Machine-learning estimates, not calculations

Formula, Symmetry, System, Theory, Migration barrier [eV]
wurtzite AlN, "P6_3mc, no. 186", "migration of the P(N)–V(N) pair, +3 charge state", ML-predicted DFT-r2SCAN, 3.18
rock-salt CTi, "Fm-3m, no. 225", migration of the Y(Ti)–V(Ti) pair, surrogate DFT-r2SCAN, 4.93
orthorhombic F3Y, "Pnma, no. 62", "Cr diffusing interstitially, +2 charge state", estimated DFT-r2SCAN, 1.55
zinc-blende SZn, "F-43m, no. 216", "Li diffusing interstitially, +1 charge state", ML-predicted DFT-HSE06, 0.55
SiGe, F-43m, "Co migration by the interstitial mechanism, ordered zinc-blende, charge -1", surrogate DFT-r2SCAN, 0.66
rhombohedral LiO3Ta, "R3c, no. 161", "Ba diffusing interstitially, +2 charge state", ML-estimated DFT-r2SCAN, 2.23
4H-CSi, "P6_3mc, no. 186", "migration of the Zr(C)–V(C) pair, neutral", estimated DFT-r2SCAN, 5.52
zinc-blende SeZn, "F-43m, no. 216", "migration of the P(Se)–V(Se) pair, -1 charge state", ML-estimated DFT-HSE06, 2.4
bixbyite O3Sc2, "Ia-3, no. 206", "Sb diffusing interstitially, +5 charge state", ML-DFT-r2SCAN, 2.5
CaF2, Fm-3m, "vanadium migration by the interstitial mechanism, fluorite-type, charge +2", surrogate DFT-r2SCAN, 2.35
tetragonal O2Zr, "P4_2/nmc, no. 137", "vanadium diffusing interstitially, +5 charge state", estimated DFT-HSE06, 2.59
Ga2O3, C2/m, "Fe migration by the interstitial mechanism, β-phase, charge 0", estimated DFT-r2SCAN, 0.18
fluorite-type CoSi2, "Fm-3m, no. 225", migration of the As(Co)–V(Co) pair, ML-predicted DFT-r2SCAN, 2.84
bixbyite In2O3, "Ia-3, no. 206", "N diffusing interstitially, -3 charge state", ML-predicted DFT-r2SCAN, 2.03
zinc-blende TeZn, "F-43m, no. 216", "Co diffusing interstitially, neutral", ML-predicted DFT-r2SCAN, 0.36
zircon-type HfO4Si, "I4_1/amd, no. 141", "Co diffusing interstitially, +2 charge state", ML-DFT-r2SCAN, 0.58
polar orthorhombic HfO2, "Pca2_1, no. 29", "Pd diffusing interstitially, neutral", estimated DFT-HSE06, 1.15
rutile O2Ti, "P4_2/mnm, no. 136", "Fe diffusing interstitially, +2 charge state", ML-predicted DFT-HSE06, 0.94
Al2O3, R-3c, "Bi migration by the interstitial mechanism, corundum, charge +3", ML-estimated DFT-r2SCAN, 2.88
zinc-blende AlAs, "F-43m, no. 216", "Ta diffusing interstitially, +5 charge state", estimated DFT-r2SCAN, 2.62
BeO, P63mc, "Y migration by the vacancy mechanism, wurtzite, on Be's site, paired with a vacancy of Be, charge -1", ML-estimated DFT-HSE06, 2.45
zinc-blende CdTe, "F-43m, no. 216", "W diffusing interstitially, +2 charge state", ML-DFT-r2SCAN, 0.79
GeO2, P3121, "C migration by the interstitial mechanism, α-quartz, charge 0", ML-estimated DFT-r2SCAN, 2.2
wurtzite OZn, "P6_3mc, no. 186", "migration of the Te(O)–V(O) pair, +1 charge state", ML-DFT-r2SCAN, 2.47